According to ML-r2SCAN, the B–Os antisite pair in Mo₂OsB₂ (Pnnm, no. 58) (charge: 0) has a formation energy of a close antisite pair of 3.85 eV.
According to ML-r2SCAN+U, the Ni–Ti antisite pair in Tl₂NiTiO₆ (P2₁/c, no. 14) (charge: 0) has a formation energy of a close antisite pair of 0.27 eV.
According to ML-r2SCAN, the Hg–Mn antisite pair in Hg₂MnSiSe₄ (Pmn2₁, no. 31) (charge: 0) has a formation energy of a close antisite pair of 0.10 eV.
At the ML-r2SCAN level, the Au–Al antisite pair in AlAu₄ (I4/m, no. 87) (charge: 0) shows a formation energy of a close antisite pair of 0.67 eV.
According to ML-r2SCAN, the Sn–In antisite pair in In₆Tc₄Sn₂O₂₁ (Fd3̄m, no. 227) (charge: 0) has a formation energy of a close antisite pair of 0.74 eV.
At the ML-r2SCAN level, the Ni–Sn antisite pair in Y₂Pt₄NiSn₃ (P4̄m2, no. 115) (charge: 0) shows a formation energy of a close antisite pair of 0.74 eV.
At the ML-r2SCAN level, the W–Ni antisite pair in η-carbide W₆Ni₆C (charge: 0) shows a formation energy of a close antisite pair of 1.44 eV.
At the ML-r2SCAN+rVV10 level, Ag and Cr on each other's sites in AgCr2Se4 (P4/mmm) (charge: 0) shows a formation energy of a close antisite pair of 1.20 eV.
At the ML-r2SCAN level, Al and Fe on each other's sites in Fe7Al45 (C2/m) (charge: 0) shows a formation energy of a close antisite pair of 1.40 eV.
According to ML-r2SCAN+rVV10, the N–O antisite pair in Ag₄H₈N₂O₃ (P2₁/c, no. 14) (charge: 0) has a formation energy of a close antisite pair of 2.55 eV.
According to ML-r2SCAN, Bi and Ir on each other's sites in Bi5Ir2N12 (C2/m) (charge: 0) has a formation energy of a close antisite pair of 2.03 eV.
According to ML-r2SCAN, the Al–Pd antisite pair in PdAl₂ (Fm3̄m, no. 225) (charge: 0) has a formation energy of a close antisite pair of 2.15 eV.
At the ML-r2SCAN+U level, Cu and Pd on each other's sites in CuPdO2 (R-3m) (charge: 0) shows a formation energy of a close antisite pair of 0.93 eV.
At the ML-r2SCAN+rVV10 level, the Zn–Mg antisite pair in MgZnGe₂As₄ (I4̄, no. 82) (charge: 0) shows a formation energy of a close antisite pair of -0.08 eV.
At the ML-r2SCAN level, the Al–Nb antisite pair in TiNb₁₂Al₃ (Pmmm, no. 47) (charge: 0) shows a formation energy of a close antisite pair of -0.17 eV.
According to ML-r2SCAN+rVV10, the Na–Sb antisite pair in Na₃SbSe₃ (P2₁3, no. 198) (charge: 0) has a formation energy of a close antisite pair of 0.99 eV.
At the ML-r2SCAN level, the Bi–Sc antisite pair in bismuth scandium oxide (Pnma, no. 62) (charge: 0) shows a formation energy of a close antisite pair of 1.85 eV.
According to ML-r2SCAN, the B–Pt antisite pair in GdCoB₂Pt₄ (Pnnm, no. 58) (charge: 0) has a formation energy of a close antisite pair of 2.71 eV.
At the ML-r2SCAN level, the W–Co antisite pair in WCo₃ (P6̄m2, no. 187) (charge: 0) shows a formation energy of a close antisite pair of 0.46 eV.
At the ML-r2SCAN level, the In–Ba antisite pair in Ba₄In₂N (I4₁/amd, no. 141) (charge: 0) shows a formation energy of a close antisite pair of 2.07 eV.
At the ML-r2SCAN level, the Rh–As antisite pair in Rh₂SnAs (P2₁/c, no. 14) (charge: 0) shows a formation energy of a close antisite pair of 3.29 eV.
At the ML-r2SCAN level, the Au–Se antisite pair in Th₃Au₃Se₄ (I4̄3d, no. 220) (charge: 0) shows a formation energy of a close antisite pair of 2.27 eV.
At the ML-r2SCAN level, the Cl–Zr antisite pair in Zr₂ClC (P6₃/mmc, no. 194) (charge: 0) shows a formation energy of a close antisite pair of 5.73 eV.
According to ML-r2SCAN, the Ti–Ni antisite pair in TiMnNiAl (F4̄3m, no. 216) (charge: 0) has a formation energy of a close antisite pair of 1.86 eV.
According to ML-r2SCAN+U, the Bi–In antisite pair in bismuth indate (P2₁, no. 4) (charge: 0) has a formation energy of a close antisite pair of 1.26 eV.
At the ML-r2SCAN level, the Ca–C antisite pair in CaFeCoC₂ (I4̄m2, no. 119) (charge: 0) shows a formation energy of a close antisite pair of 6.08 eV.
At the ML-r2SCAN level, Ru and Ir on each other's sites in Fe2Ru2Ir5 (I-43m) (charge: 0) shows a formation energy of a close antisite pair of -0.22 eV.
At the ML-r2SCAN+rVV10 level, the Al–Ga antisite pair in SrGaAlTe₄ (P4/nbm, no. 125) (charge: 0) shows a formation energy of a close antisite pair of 0.03 eV.
According to ML-r2SCAN+rVV10, the Sn–Sr antisite pair in SrSn₂P₂ (R3̄m, no. 166) (charge: 0) has a formation energy of a close antisite pair of 1.34 eV.
At the ML-r2SCAN+rVV10 level, the S–Ti antisite pair in TiS₅ (Cmcm, no. 63) (charge: 0) shows a formation energy of a close antisite pair of 3.16 eV.
At the ML-r2SCAN level, the Cu–Cr antisite pair in Cr₄Cu₂O (Fd3̄m, no. 227) (charge: 0) shows a formation energy of a close antisite pair of 0.61 eV.
According to ML-r2SCAN+rVV10, the P–S antisite pair in Pt₃P₂S₈ (P3̄m1, no. 164) (charge: 0) has a formation energy of a close antisite pair of 3.01 eV.